Machine-learning estimates for real and hypothetical materials (not calculations)

Y4FeGe8 (space group Pmm2, no. 25)
functional: ML-r²SCAN
elastic constant (C11): 154 GPa

Ta4NbCr (space group P4/mmm)
functional: ML-r²SCAN
resistivity times mean free path along best axis: 4.79 ×10⁻¹⁶ Ω m²

CaGa3Pt4 (space group R-3m, no. 166)
functional: ML-r²SCAN
absorption of a small sphere in water (400 to 700 nm): 21.5 μm²/μm³

BS2 (space group P21/c), N on S's site
functional: ML-r²SCAN+rVV10 with HSE06 band edges
remark: further charges may be stable
transition level below conduction band (0/-1): 2.17 eV